Machine-learning estimates for possibly hypothetical materials.

* GaAs1−xPx (x = 0.625)/In0.1875Ga0.8125As0.625P0.375 interface, pseudomorphic on GaAs(001): ML-HSE06 + spin-orbit coupling (remark: this method failed a lab check) hole barrier from the first layer into the second -0.04 eV
* Sr2La7YZnIr2Rh (space group P-1): ML-r2SCAN bulk modulus 29.1 GPa
* hexagonal Ti2AlN(0001) on an orthorhombic CdP2(100) substrate, coincidence cell 2: ML-r2SCAN+rVV10 (remark: this method failed a lab check) work of separation 2.74 J/m²
* Mn2TiCo3 (space group Pmma, no. 51), (001) surface: ML-r2SCAN work function 4.39 eV
* Li2TcI6 (space group P2_1/c, no. 14), (011) surface: ML-r2SCAN ionization energy 6.28 eV
* SrLaIrH6Te (space group P2/m, no. 10): ML-r2SCAN (remark: without LO-TO splitting) highest zone-center phonon frequency 1984 cm-1
* GeSi3O8 (space group I222, no. 23), O vacancy: ML-r2SCAN with HSE06 band edges (remark: further charges may be stable) transition level above valence band (+1/0) 1.92 eV
* Ba2SrPt3O9 (space group I4/mmm, no. 139), (103) surface: ML-r2SCAN adsorption energy of CO by r2SCAN -1.96 eV